Learned estimates of DFT results for materials that may not exist.

ML-r²SCAN+rVV10 with HSE06 band edges predicts that Imma MgB7(011) on F-43m GaAs(110) has a valence band lineup (MgB7 measured from GaAs) of -0.15 eV.

ML-r2SCAN meta-GGA predicts that ScHf2NbC4 in P2/m has a K0 of 242 GPa.

ML-r2SCAN meta-GGA gives the interface between ScSi and BP(001) an interface energy per unit area of 0.68 J/m².

ML-r²SCAN+rVV10 gives anosovite-type Ta3N5(001) with a tetragonal BaMoO4(112) overlayer (remark: this method failed a lab check) a separation work of 1.27 J/m².

ML-HSE06 hybrid DFT gives Sr2Ru2Si2C in C2/m a predicted energy gap of 0.00 eV.

ML-HSE06 on a learned potential's paths predicts that Ra_i migration in RaB4S7 in Pmn21 (ion charge: 2, path: the easiest) has a migration energy barrier of 1.37 eV.

ML-r2SCAN meta-GGA predicts that amorphous TiO2-SiO2 (molar ratio 58:42) (remark: a learned potential made the glass) has a predicted gap with tail states of 3.06 eV.

ML-r²SCAN+U gives Ba5Mn2Bi2O13 in P63/mmc a predicted energy gap of 1.38 eV.